Surrogate-model predictions

Formula	Symmetry	System	Method	Result
InGaZnO4	P2/m	Sr on Zn's site next to a vacancy of O, an ordered alloy	ML-estimated HSE06	association energy for p-type limit, E_F = E_v (energy released on pairing) 0.21 eV
monoclinic hafnium oxide	P21/c	nearest-neighbor Cu_i–Li_Hf pair	surrogate HSE06	association energy for E_F = E_v + E_g/2 (energy released on pairing) 2.46 eV